ML PtSe$_{2}$/AuIn$_{2}$(111) by ML-r2SCAN+rVV10 with HSE06 band edges (remark: this method failed a lab check) → Schottky barrier height for electrons 0.75 eV
monolayer MoSe2 on PtTe by ML-r2SCAN+rVV10 with HSE06 band edges (remark: this method failed a lab check) → Schottky barrier height for electrons 1.01 eV
ML phosphorene/Ni(100) by ML-r2SCAN+rVV10 with HSE06 band edges (remark: this method failed a lab check) → Schottky barrier height for electrons 0.52 eV
ML PdSe$_{2}$/Au(110) by ML-r2SCAN+rVV10 with HSE06 band edges (remark: this method failed a lab check) → Schottky barrier height for electrons 0.80 eV
ML SnS/Nb$_{2}$CS$_{2}$ by ML-r2SCAN+rVV10 with HSE06 band edges (remark: this method failed a lab check) → Schottky barrier height for electrons 1.90 eV
ML TiS$_{3}$/TiN(100) by ML-r2SCAN+rVV10 with HSE06 band edges (remark: this method failed a lab check) → Schottky barrier height for electrons 0.08 eV
ML MoSe$_{2}$/Mo(100) by ML-r2SCAN+rVV10 with HSE06 band edges (remark: this method failed a lab check) → Schottky barrier height for electrons 0.75 eV
monolayer α-In2Se3 (tetrahedral In down) on NiTe2 by ML-r2SCAN+rVV10 with HSE06 band edges (remark: this method failed a lab check) → Schottky barrier height for electrons 0.60 eV
monolayer WSi2N4 on NiSi2(111) by ML-r2SCAN+rVV10 with HSE06 band edges (remark: this method failed a lab check) → Schottky barrier height for electrons 1.47 eV
monolayer WS2 on Cd(0001) by ML-r2SCAN+rVV10 with HSE06 band edges (remark: this method failed a lab check) → Schottky barrier height for electrons 0.32 eV
ML TiS$_{3}$/Ni(100) by ML-r2SCAN+rVV10 with HSE06 band edges (remark: this method failed a lab check) → Schottky barrier height for electrons 0.11 eV
ML ZrS$_{3}$/Ir(111) by ML-r2SCAN+rVV10 with HSE06 band edges (remark: this method failed a lab check) → Schottky barrier height for electrons 0.26 eV
ML MoSi$_{2}$N$_{4}$/TaC(100) by ML-r2SCAN+rVV10 with HSE06 band edges (remark: this method failed a lab check) → Schottky barrier height for electrons 0.01 eV
ML InSe/Bi(0001) by ML-r2SCAN+rVV10 with HSE06 band edges (remark: this method failed a lab check) → Schottky barrier height for electrons 0.26 eV
ML WSi$_{2}$N$_{4}$/Ag(111) by ML-r2SCAN+rVV10 with HSE06 band edges (remark: this method failed a lab check) → Schottky barrier height for electrons 0.67 eV
monolayer ZrSe2 on Y(10-10) by ML-r2SCAN+rVV10 with HSE06 band edges (remark: this method failed a lab check) → Schottky barrier height for electrons 0.33 eV